These calculated values have been blurred a little, so none is exact.

The diffusion activation energy obtained with approximate r2SCAN for Co migration by the vacancy mechanism in Ru (P63/mmc, hcp, on Ru's site, paired with a vacancy of Ru) is 4.72 eV.
We report the approximate r2SCAN diffusion activation energy for diffusion of the Ni_{Ag}-V_{Ag} complex in Ag as about 2.0 eV.
With exchange and correlation described by approximate r2SCAN, the diffusion activation energy for vacancy-mediated vanadium diffusion on the Pt sublattice in Pt (remark: In r2SCAN the guest polarises the host, so that the supercell has 14 Bohr magnetons at the lowest form, and 4 at the saddle) is about 1.64 eV.
The approximate r2SCAN prediction for the diffusion activation energy of Al migration by the vacancy mechanism in Mo (Im-3m, bcc, on Mo's site, paired with a vacancy of Mo) is about 4.5 eV.
Here the diffusion activation energy for Ga migration by the vacancy mechanism in Au (Fm-3m, fcc, on Au's site, paired with a vacancy of Au) is given by approximate r2SCAN as about 0.58 eV.
The diffusion activation energy for Ga migration by the vacancy mechanism in Ir (Fm-3m, fcc, on Ir's site, paired with a vacancy of Ir), according to approximate r2SCAN, is about 3.7 eV.
System: Si migration by the vacancy mechanism in Ru (P63/mmc, hcp, on Ru's site, paired with a vacancy of Ru); functional: approximate r2SCAN; diffusion activation energy: about 4.8 eV.
The approximate r2SCAN value of the diffusion activation energy for diffusion of the Ti_{Nb}-V_{Nb} complex in Nb is 3.32 eV.
The table lists the approximate r2SCAN diffusion activation energy for diffusion of the Mn_{Nb}-V_{Nb} complex in Nb as about 3.12 eV.
Next is Co migration by the vacancy mechanism in Nb (Im-3m, bcc, on Nb's site, paired with a vacancy of Nb), where approximate r2SCAN puts the diffusion activation energy at about 4.31 eV.
Method: approximate r2SCAN; property: diffusion activation energy; structure: diffusion of the Ru_{Al}-V_{Al} complex in Al; value: 2.93 eV.
Question: For diffusion of the Pt_{Ti}-V_{Ti} complex in hcp Ti (P6_3/mmc), what is the diffusion activation energy in approximate r2SCAN? Answer: about 2.80 eV.
At the approximate r2SCAN level, the diffusion activation energy for diffusion of the Pd_{Co}-V_{Co} complex in hcp Co (P6_3/mmc) is about 2.33 eV.
According to approximate r2SCAN, the diffusion activation energy for diffusion of the Cr_{Cu}-V_{Cu} complex in Cu equals about 2.0 eV.
Our approximate r2SCAN estimate of the diffusion activation energy for Co migration by the vacancy mechanism in Ag (Fm-3m, fcc, on Ag's site, paired with a vacancy of Ag) is 1.2 eV.
